hexagonal Pt$_3$PdNi$_3$Fe$_8$Ta$_3$ in P6$_3$mc, hexagonal / ML-r²SCAN / formation energy: -0.23 eV per atom
rhombohedral NbAlPtO$_6$ in R$\bar{3}$, rhombohedral / ML-r²SCAN+rVV10 / formation energy: -2.25 eV per atom
rhombohedral Hf$_4$C$_3$ in R$\bar{3}$m, rhombohedral / ML-r²SCAN / formation energy: -0.94 eV per atom
hexagonal Os$_7$Tc$_2$C in P$\bar{6}$m2, hexagonal / ML-PBEsol / formation energy: -0.04 eV per atom